crystal, space group, case, method, migration barrier [eV]
cubic YNi4Au, No. 216, "Ni vacancy migration, path: the easiest", ML-r2SCAN on a learned potential's paths, 0.97
cubic Ba2Hf2Si3O12, No. 198, "Hf vacancy migration, ion charge: 2, path: the easiest", ML-r2SCAN on a learned potential's paths, 2.82
rhombohedral K4CdSbAs, No. 160, "As(i) migration, path: the easiest", ML-HSE06 on a learned potential's paths, 0.53
cubic barium metatitanate (BaTiO3), No. 221, "O vacancy migration, path: the easiest", ML-r2SCAN on a learned potential's paths, 0.62